YZr2N3 [P6_3/mmc] by ML-DFT (r2SCAN) → shear modulus 152 GPa
orthorhombic perovskite-type CaTiO3 (100)/Pd (111) interface by ML-r2SCAN+rVV10 with HSE06 band edges → electron barrier 0.63 eV
CrOs [Pmma], (011) surface by ML-DFT (r2SCAN) → work function 4.46 eV
P2/c InNbO4(010) on P6/mmm SrPd5(10-10) by ML-r2SCAN+rVV10 (remark: this method failed a lab check) → work of separation 1.66 J/m²
GaMo4Te4S4 [F-43m], (110)-oriented surface, from the bulk band edges by ML-hybrid DFT (HSE06) → ionization energy 5.32 eV
amorphous SiO2/HfO2 stack with an oxide layer whose cations are 50% lithium and 50% magnesium by ML-DFT (r2SCAN) (remark: a learned potential made the glass; this method failed a lab check; the HfO2 is largely crystalline) → threshold shift -0.658 V
Na2SnZnN2 [P3m1] by ML-r2SCAN+rVV10 → hole mass 0.98 m_e
YAlTlPd5Pb [P4/mmm] by ML-DFT (r2SCAN) → energy of formation -0.63 eV/atom
GaAl2N3 [Cm], Be_{Al}, in the growth regime where the defect forms most readily by ML-r2SCAN with HSE06 band edges (remark: further charges may be stable) → formation energy with Fermi level in mid gap 1.09 eV
AgInSnSe4 [I-4] by ML-DFT (r2SCAN) → mean lattice thermal conductivity with one isotope of each element at 300 K by the Boltzmann equation in r2SCAN 1.94 W/(m K)
HfZrCAs [P-3m1] by ML-DFT (r2SCAN) → plasma frequency 3.77 eV
bilayer InSiTe by ML-r2SCAN+rVV10 (remark: this method failed a lab check) → work of separation 0.258 J/m²
Zn2Cu4NiCl2O14 [Cm] by ML-DFT (r2SCAN) → static permittivity 10.9
glassy Ge22Ti8.7Si2.7O66.7 by ML-DFT (r2SCAN) (remark: a learned potential made the glass) → static dielectric constant 7.6
Zr2HfC3 [P-3m1] by ML-DFT (r2SCAN) → phonon-limited resistivity at 300 K 15.2 μΩ cm
BiTa7O19 [P-6c2], W on Ta's site by ML-r2SCAN with HSE06 band edges (remark: further charges may be stable) → transition level above valence band (+1/0) 3.39 eV
crystalline Al3Zr/ZrO2 gate stack, interfacial oxygen 7 nm⁻² by ML-DFT (r2SCAN) (remark: a learned potential made the glass; this method failed a lab check) → effective work function 3.53 eV
ZrNiCu [I4mm] by ML-DFT (r2SCAN) → energy of formation -0.27 eV/atom
TiS3 monolayer on a 1T-TaS2 electrode by ML-r2SCAN+rVV10 with HSE06 band edges (remark: this method failed a lab check) → electron barrier 0.59 eV
La4MgSb3 [Cc] by ML-DFT (r2SCAN) → predicted band gap 0.00 eV
In3Ga3Sn [R-3], V_{In}^0, In-rich chemical potentials by ML-DFT (r2SCAN) → defect formation energy 0.31 eV
Gd3CuSiS7 [P2_1/m] by ML-DFT (r2SCAN) → bulk modulus 70 GPa
Sc8Ti4In3N15 [C2] by ML-DFT (r2SCAN) → electronic permittivity by r2SCAN 9.7
Al0.7Zr0.3O1.2N0.3 on a 4H-SiC substrate by ML-r2SCAN with hybrid band edges (remark: a learned potential made the glass; this method failed a lab check) → electron barrier 0.55 eV
TiSnO3 [Pnma] by ML-r2SCAN+rVV10 → mean electron mass 1.41 m_e
LaSc3Pt2 [R-3m] by ML-DFT (r2SCAN) → plasma frequency 2.68 eV
titanium containing dissolved zirconium at 500 kelvin by ML-DFT (r2SCAN) → free energy of segregation to grain boundaries -0.17 eV
Pb2PoS [R-3m], (10-14) surface by ML-r2SCAN+rVV10 → ionization energy 4.48 eV
ScAg4 in contact with InP (110) by ML-DFT (r2SCAN) → interface energy 0.13 J/m²
AlGaSb (Al content 75%)/InAlAs (In content 37.5%) interface, coherently strained to (001)-oriented AlAs0.4375Sb0.5625 by ML-HSE06+SOC (remark: this method failed a lab check) → electron barrier from the first layer into the second -0.35 eV
Pt2Ni2Ge [C2/m] by ML-DFT (r2SCAN) → plasma frequency 4.49 eV
VCoSi in contact with InGaAs2 (110) by ML-r2SCAN with HSE06 band edges (remark: this method failed a lab check) → electron barrier -0.16 eV